Y2Ir (C2/m) was studied in ML-r2SCAN meta-GGA, where its density equals 8.12 g/cc. Within ML-r2SCAN meta-GGA, Ba2Ni5Ge4 (Cmce) is found to have a density of 6.92 g/cc.